## Sb(0001) on Y$_{2}$Si$_{2}$O$_{7}$(110) (thortveitite type)
ML-r2SCAN+rVV10 results
remark: this method failed a lab check
work of separation W$_{sep}$: 0.35 J/m²

## ZnNiPt$_{2}$ (P4/nmm, no. 129)
ML-DFT (r2SCAN) results
formation energy per atom: -0.34 eV per atom

## TiScBiO$_{5}$(101) (P2$_{1}$/c, no. 14)
ML-DFT (r2SCAN) results
ionization potential: 6.21 eV

## Hf4CoGa (I422), (001) surface
ML-DFT (r2SCAN) results
E$_{surf}$: 2.00 J/m²

## Bi$_{2}$Te$_{2}$Se (R$\bar{3}$m, no. 166), F dopant on a Te site
ML-hybrid DFT (HSE06) results
remark: further charges may be stable
(+1/0) defect level above the top of the valence band: 0.70 eV

## In$_{2}$AsP channel with an amorphous Hf$_{0.8}$Sm$_{0.2}$O$_{1.9}$ dielectric
ML-r2SCAN with hybrid band edges results
remark: a learned potential made the glass; this method failed a lab check; 4f levels left out
ΔE$_{c}$ (Hf$_{0.8}$Sm$_{0.2}$O$_{1.9}$ relative to In$_{2}$AsP): 3.00 eV

## KNdW2O8 (C2/c)
ML-hybrid DFT (HSE06) results
total (electronic + ionic) dielectric constant: 12.5

## glassy ZrTaBaAlO$_{x}$ (Zr:Ta:Ba:Al = 52:22:21:5)
ML-r2SCAN+rVV10 results
remark: a learned potential made the glass
elastic modulus (E): 93 GPa